Machine-learning estimates, not calculations

ML-estimated r2SCAN+rVV10 predicts that YNi2 (100) (Fd-3m) deposited on NaAlF4 (010) (Cmcm) (remark: this method failed a lab check: work of separation) has an interface separation energy of 0.4 J/m2.